CuAlO₂ (011̄2) (delafossite structure) with a Co (0001) overlayer by ML-r2SCAN+rVV10 with HSE06 band edges -> Schottky barrier height for electrons 1.79 eV
SiC (110) (zinc blende structure) with a Zn (0001) overlayer by ML-r2SCAN+rVV10 with HSE06 band edges -> Schottky barrier height for electrons 0.56 eV
Li-ended LiAlO₂ (101) (γ-LiAlO2 structure) with a Pd (001) overlayer by ML-r2SCAN+rVV10 with HSE06 band edges -> Schottky barrier height for electrons 3.20 eV
NaCl (110) (rock salt structure) with a Ni (111) overlayer by ML-r2SCAN+rVV10 with HSE06 band edges -> Schottky barrier height for electrons 2.52 eV
LaAlO₃ (101̄0) (rhombohedral perovskite structure) with a Ni (111) overlayer by ML-r2SCAN+rVV10 with HSE06 band edges -> Schottky barrier height for electrons 2.02 eV
KTaO₃ (110) (cubic perovskite structure) with a Hf (0001) overlayer by ML-r2SCAN+rVV10 with HSE06 band edges -> Schottky barrier height for electrons -0.42 eV
HfGeO₄ (001) (scheelite structure) with a Ga (010) overlayer by ML-r2SCAN+rVV10 with HSE06 band edges -> Schottky barrier height for electrons 1.71 eV
La(001) on La-ended La2SiO5(010) (X1 oxyorthosilicate structure) by ML-r2SCAN+rVV10 with HSE06 band edges -> Schottky barrier height for electrons 1.25 eV
CuAlO₂ (011̄2) (delafossite structure) with a W (110) overlayer by ML-r2SCAN+rVV10 with HSE06 band edges -> Schottky barrier height for electrons 1.86 eV
NaCl (001) (rock salt structure) with an Au (111) overlayer by ML-r2SCAN+rVV10 with HSE06 band edges -> Schottky barrier height for electrons 3.72 eV
LaScO₃ (010) (orthorhombic perovskite structure) with a Ba (110) overlayer by ML-r2SCAN+rVV10 with HSE06 band edges -> Schottky barrier height for electrons 1.63 eV
Pb(111) on LaAlO3(11−20) (rhombohedral perovskite structure) by ML-r2SCAN+rVV10 with HSE06 band edges -> Schottky barrier height for electrons 1.41 eV
MoO₃ (100) (molybdite structure) with a Cr (110) overlayer by ML-r2SCAN+rVV10 with HSE06 band edges -> Schottky barrier height for electrons 0.33 eV
Cu₂O (111) (cuprite structure) with a Ni (001) overlayer by ML-r2SCAN+rVV10 with HSE06 band edges -> Schottky barrier height for electrons 1.00 eV
LiAlO₂ (100) (γ-LiAlO2 structure) with an Os (0001) overlayer by ML-r2SCAN+rVV10 with HSE06 band edges -> Schottky barrier height for electrons 2.68 eV
Sr-ended SrHfO₃ (101) (orthorhombic perovskite structure) with an Al₃Sc (111) overlayer by ML-r2SCAN+rVV10 with HSE06 band edges -> Schottky barrier height for electrons 1.65 eV
GaPO₄ (011̄2) (berlinite structure) with an Au (111) overlayer by ML-r2SCAN+rVV10 with HSE06 band edges -> Schottky barrier height for electrons 2.81 eV
TiO₂ (100) (rutile structure) with a Pb (111) overlayer by ML-r2SCAN+rVV10 with HSE06 band edges -> Schottky barrier height for electrons 0.31 eV
Li₂SiO₃ (100) (lithium metasilicate structure) with an Au (111) overlayer by ML-r2SCAN+rVV10 with HSE06 band edges -> Schottky barrier height for electrons 4.54 eV
Tl(0001) on Li3PO4(110) (lithiophosphate structure) by ML-r2SCAN+rVV10 with HSE06 band edges -> Schottky barrier height for electrons 4.40 eV
CeO₂ (110) (fluorite structure) with a Cd (0001) overlayer by ML-r2SCAN+rVV10 with HSE06 band edges -> Schottky barrier height for electrons 0.93 eV
Mg-ended KMgF₃ (001) (cubic perovskite structure) with an AgMg (110) overlayer by ML-r2SCAN+rVV10 with HSE06 band edges -> Schottky barrier height for electrons 3.17 eV
NaF (110) (rock salt structure) with an Os (0001) overlayer by ML-r2SCAN+rVV10 with HSE06 band edges -> Schottky barrier height for electrons 3.76 eV
C (111) (diamond structure) with a Re (0001) overlayer by ML-r2SCAN+rVV10 with HSE06 band edges -> Schottky barrier height for electrons 4.06 eV
HfSiO₄ (101) (zircon structure) with a Ti (0001) overlayer by ML-r2SCAN+rVV10 with HSE06 band edges -> Schottky barrier height for electrons 2.50 eV
CaTiO₃ (100) (orthorhombic perovskite structure) with a Sn (100) overlayer by ML-r2SCAN+rVV10 with HSE06 band edges -> Schottky barrier height for electrons 0.15 eV
LaGaO₃ (010) (orthorhombic perovskite structure) with a Sn (100) overlayer by ML-r2SCAN+rVV10 with HSE06 band edges -> Schottky barrier height for electrons 2.51 eV
Na₂O (110) (antifluorite structure) with an Al (001) overlayer by ML-r2SCAN+rVV10 with HSE06 band edges -> Schottky barrier height for electrons 0.02 eV
TiO₂ (001) (anatase structure) with a Co (0001) overlayer by ML-r2SCAN+rVV10 with HSE06 band edges -> Schottky barrier height for electrons 0.28 eV
CaTiO₃ (001) (orthorhombic perovskite structure) with a Cu₃Au (111) overlayer by ML-r2SCAN+rVV10 with HSE06 band edges -> Schottky barrier height for electrons 0.36 eV
Pb(111) on YAlO3(010) (orthorhombic perovskite structure) by ML-r2SCAN+rVV10 with HSE06 band edges -> Schottky barrier height for electrons 3.70 eV